Machine-learning estimates, not calculations

ZnGa₂O₄ (111)/TiO₂ (110) (P4₂/mnm) interface; surrogate r2SCAN+rVV10; work per unit area to separate the interface into two free surfaces: 1.2 J/m^2
Fm-3m K2SnCl6(100) on F-43m NdPdBi(110); surrogate r2SCAN+rVV10; work per unit area to separate the interface into two free surfaces: 0.8 J/m^2
ScNi₂ (100)/Co₂MnGa (111) interface; surrogate r2SCAN+rVV10; work per unit area to separate the interface into two free surfaces: 4.4 J/m^2
Zr (10-11)/Pd₅B₂ (100) interface; surrogate r2SCAN+rVV10; work per unit area to separate the interface into two free surfaces: 3.9 J/m^2
TaN (10-10) (P-62m)/Hf₃Ge₂ (100) interface; surrogate r2SCAN+rVV10; work per unit area to separate the interface into two free surfaces: 4 J/m^2
SrSn (001)/hexagonal NbN (10-10) interface; surrogate r2SCAN+rVV10; work per unit area to separate the interface into two free surfaces: 1.2 J/m^2
P63/mmc AuSn(10-11) on R-3m AgScO2(01-12); surrogate r2SCAN+rVV10 (remark: this method failed a lab check: work of separation); work per unit area to separate the interface into two free surfaces: 0.9 J/m^2
Nb₂AlC (0001)/TlF (100) interface; surrogate r2SCAN+rVV10 (remark: this method failed a lab check: work of separation); work per unit area to separate the interface into two free surfaces: 1.1 J/m^2
CoAl (100)/KCl (110) interface; surrogate r2SCAN+rVV10 (remark: this method failed a lab check: work of separation); work per unit area to separate the interface into two free surfaces: 0.8 J/m^2
NbRu (101)/LaMg₃ (111) interface; surrogate r2SCAN+rVV10; work per unit area to separate the interface into two free surfaces: 2.9 J/m^2
Pm-3m TbMg(100) on P2/c GdTaO4(001); surrogate r2SCAN+rVV10 (remark: this method failed a lab check: work of separation); work per unit area to separate the interface into two free surfaces: 2.1 J/m^2
HoTl (111)/SrGeTeO₆ (0001) interface; surrogate r2SCAN+rVV10 (remark: this method failed a lab check: work of separation); work per unit area to separate the interface into two free surfaces: 2.5 J/m^2
HfN (100)/Cu₂SnTe₃ (010) interface; surrogate r2SCAN+rVV10; work per unit area to separate the interface into two free surfaces: 1.2 J/m^2
Ta₂C (0001)/zinc-blende BN (111)B interface; surrogate r2SCAN+rVV10 (remark: this method failed a lab check: work of separation); work per unit area to separate the interface into two free surfaces: 3.1 J/m^2
Fd-3m Ge(100) on Fm-3m ScN(100); surrogate r2SCAN+rVV10; work per unit area to separate the interface into two free surfaces: 1 J/m^2
PtSi (101)/Li (110) interface; surrogate r2SCAN+rVV10; work per unit area to separate the interface into two free surfaces: 2.7 J/m^2
PtSb (10-11)/Nb₄N₅ (100) interface; surrogate r2SCAN+rVV10; work per unit area to separate the interface into two free surfaces: 2 J/m^2
R-3c LaAlO3(10-14) on Pnma Rb2ZnCl4(010); surrogate r2SCAN+rVV10; work per unit area to separate the interface into two free surfaces: 0.8 J/m^2
SrTl (110)/TlI (001) interface; surrogate r2SCAN+rVV10 (remark: this method failed a lab check: work of separation); work per unit area to separate the interface into two free surfaces: 0.7 J/m^2
P6222 NbSi2(10-10) on Pm-3m LaSn3(110); surrogate r2SCAN+rVV10; work per unit area to separate the interface into two free surfaces: 2.4 J/m^2
YbSi₂ (10-11)/Na₂PtO₂ (001) interface; surrogate r2SCAN+rVV10 (remark: this method failed a lab check: work of separation); work per unit area to separate the interface into two free surfaces: 0.7 J/m^2
MgSiAs₂ (110)/AgGaS₂ (110) interface; surrogate r2SCAN+rVV10; work per unit area to separate the interface into two free surfaces: 1.4 J/m^2
ZrGe₂ (010)/BaSrTi₂O₆ (110) [perovskite (100)] interface; surrogate r2SCAN+rVV10 (remark: this method failed a lab check: work of separation); work per unit area to separate the interface into two free surfaces: 2.7 J/m^2
Al₃Sc (111)/matlockite-type LaOCl (001); surrogate r2SCAN+rVV10 (remark: this method failed a lab check: a work of adhesion's change between two substrates); reversible work per unit area to separate the interface into two free surfaces: 0.4 J/m^2